Estimates from a network trained on simulations for real and hypothetical materials

According to ML-HSE06 + spin-orbit coupling, ZnS0.6875Te0.3125/In0.6875Al0.125Ga0.1875P on GaAs(001) (remark: this method failed a lab check) has a VBM of ZnS₀.₆₈₇₅Te₀.₃₁₂₅ relative to In₀.₆₈₇₅Al₀.₁₂₅Ga₀.₁₈₇₅P of -0.03 eV.
According to ML-DFT-r2SCAN, AgRhSc₆(112) surface (I4/mmm, no. 139) has a work function φ of 3.40 eV.
At the ML-r²SCAN with HSE06 band edges level, a film of ScAl₃ on GaP(100) (remark: this method failed a lab check) shows an electron barrier height of 0.93 eV.
At the ML-DFT-HSE06 level, O₆SnSr₃ (P2₁/c, no. 14) shows an electronic part of the relative permittivity (εel) of 3.42.
At the ML-r²SCAN+rVV10 level, TiO₂(100) (rutile structure) with a Pt(001) overlayer (remark: this method failed a lab check) shows an ideal work of separation (W_sep) of 0.82 J/m².
According to ML-DFT-r2SCAN, a Pb₃Pt/ZrO₂ gate stack (remark: a learned potential made the glass; this method failed a lab check) has an EWF of 4.13 eV.
According to ML-r²SCAN+U, HfNbO₆Sn (P3̄1c, no. 163) (at 300 K) has a kL (no isotope scattering) of 4.1 W m⁻¹ K⁻¹.
At the ML-DFT-r2SCAN level, Y4HfC4 (I4/m) shows a formation energy per atom of -0.45 eV/atom.
According to ML-DFT-r2SCAN, As₂GeS₅ (P2₁/c, no. 14) has an estimated band-gap energy of 2.28 eV.
According to ML-r²SCAN with HSE06 band edges, a film of CoPt₃ on 4H-SiC(0001̄) (remark: this method failed a lab check) has an electron barrier height of 1.02 eV.
According to ML-DFT-r2SCAN, marcasite N₂Rh(101) surface has a work function φ of 4.34 eV.
According to ML-DFT-r2SCAN, a largely disordered BeTa/Al₂O₃ gate stack (remark: a learned potential made the glass; this method failed a lab check) has an EWF of 3.82 eV.
At the ML-DFT-r2SCAN level, a pair of Zn_Sc and Sc_Zn antisite defects in Ge₂Sc₂Zn (P4/mbm, no. 127) (charge: 0) shows an E_f (close antisite pair) of 2.30 eV.
At the ML-DFT-r2SCAN level, BaO₁₂Sr₃Zr₄ (P4/mmm, no. 123) shows a hole effective mass mh* of 2.45 mₑ.
At the ML-DFT-r2SCAN level, Ir₄O₉(100) surface (C2/c, no. 15) shows a γ_surf of 1.42 J/m².
At the ML-DFT-r2SCAN level, CsO₈Pd₂Rh₂ (C2/m, no. 12) shows an estimated band-gap energy of 0.00 eV.